ML-r²SCAN gives TiCuIrAl (space group F-43m) an ε2^inter(0.75 eV) of 9.9. ML-r²SCAN predicts that HfY7 (space group Fm-3m, no. 225) has an ε2^inter(0.75 eV) of 44.1. ML-r²SCAN predicts that La8Fe3Co12Pt (space group Cmcm, no. 63) has an ε2^inter(0.75 eV) of 44.7. ML-r²SCAN gives ZrTa2AlPd4Ru (space group P4/mmm, no. 123) an ε2^inter(0.75 eV) of 40.0. ML-r²SCAN predicts that Hf2TiW3 (space group I4/mmm) has an ε2^inter(0.75 eV) of 51.0. ML-r²SCAN gives Au3Ag (space group Cmmm) an ε2^inter(0.75 eV) of 11.7. ML-r²SCAN predicts that Pt3AuSb (space group C2/c, no. 15) has an ε2^inter(0.75 eV) of 50.2. ML-r²SCAN gives Sc2PdAl3 (space group R-3m, no. 166) an ε2^inter(0.75 eV) of 41.5.